# Values estimated by a neural network for known or invented materials (not first-principles results)

Formula & Space group & Method & Saturation magnetisation μ_0M_s [T] \\
\hline
ZnNi2Ge4Bi6Se3S4 & #2 & ML-DFT (r2SCAN) & 0.01 \\